Rough figures, taken from calculations and perturbed at random

crystal	space group	system	theory	result
wurtzite GaN	P63mc	C on Ga's site next to Mg on Ga's site	approximate HSE06 hybrid DFT	transition level above valence band (+1/0) 0.93 eV
monoclinic hafnium(IV) oxide	-	Si$_{Hf}$-Sc$_{Hf}$ pair	approximate HSE06 hybrid DFT	transition level above valence band (-1/-2) 5.02 eV
α-aluminum(III) oxide	R$\bar{3}$c	V$_{O}$ defect	approximate HSE06 hybrid DFT	transition level above valence band (+1/0) 3.93 eV